Predictions of a model fitted to DFT for known or invented materials (not first-principles results)

crystal, space group, case, method, remark, ionization potential (IP) [eV]
BaSiO₃(011) surface, "P2₁2₁2₁, No. 19", from the bulk band edges, ML-DFT (r2SCAN), -, 5.23
Hg6Se5S, C2/m, "(131) surface, from the bulk band edges", ML-DFT (r2SCAN), -, 5.38
LuNbO₄(110) surface, "C2/m, No. 12", from the bulk band edges, ML-DFT (r2SCAN), -, 6.86
CuAs2, P21/c, "(010) surface, from the bulk band edges", ML-DFT (r2SCAN), -, 4.79
BaSm₂PtO₅(201) surface, "P4/mbm, No. 127", from the bulk band edges, ML-hybrid DFT (HSE06), 4f levels left out, 4.91
Zn₅CdS₆(101̄) surface, "C2/m, No. 12", from the bulk band edges, ML-hybrid DFT (HSE06), -, 6.01
Ba3(PO4)2, C2/c, "(001) surface, from the bulk band edges", ML-hybrid DFT (HSE06), -, 5.68
perovskite BiRhO₃(100) surface, -, from the bulk band edges, ML-DFT (r2SCAN), -, 4.90
Zn₂Ge₃O₈(110) surface, "C2/m, No. 12", from the bulk band edges, ML-hybrid DFT (HSE06), -, 8.69
Ag₃NbS₄(010) surface, "Pmn2₁, No. 31", from the bulk band edges, ML-hybrid DFT (HSE06), -, 6.39
LaSiP3, P21/c, "(010) surface, from the bulk band edges", ML-DFT (r2SCAN), -, 4.49
Ag₂ZnMnO₄(001) surface, "P2/m, No. 10", from the bulk band edges, ML-r²SCAN+U, -, 4.44
Mg4MnS4Se, I-4, "(110) surface, from the bulk band edges", ML-hybrid DFT (HSE06), -, 6.85
CaCd₂As₂(101̄2) surface, "P3̄m1, No. 164", from the bulk band edges, ML-hybrid DFT (HSE06), -, 4.27
CoV₃O₉(100) surface, "C2/c, No. 15", from the bulk band edges, ML-hybrid DFT (HSE06), -, 9.71
Li₂SnO₃(101) surface, "Immm, No. 71", from the bulk band edges, ML-hybrid DFT (HSE06), -, 6.87
BaMnF₆(011̄2) surface, "R3̄, No. 148", from the bulk band edges, ML-hybrid DFT (HSE06), -, 10.50
Bi₄Sb₂O₉(111̄) surface, "C2/c, No. 15", from the bulk band edges, ML-hybrid DFT (HSE06), -, 5.37
Bi₂S₃(010) surface, "P2₁/c, No. 14", from the bulk band edges, ML-hybrid DFT (HSE06), -, 5.97
La₄C₇(111) surface, "P2₁/c, No. 14", from the bulk band edges, ML-DFT (r2SCAN), -, 2.95
Mg₂Si₂SbN₃(512̄) surface, "C2, No. 5", from the bulk band edges, ML-r²SCAN+rVV10, -, 4.95
Ca₂GaRhO₅(110) surface, "Cmc2₁, No. 36", from the bulk band edges, ML-hybrid DFT (HSE06), -, 5.09
BeSiAsP(010) surface, "Cc, No. 9", from the bulk band edges, ML-hybrid DFT (HSE06), -, 5.75
CaPr₂MgS₅(001) surface, "I4/mcm, No. 140", from the bulk band edges, ML-hybrid DFT (HSE06), 4f levels left out, 6.10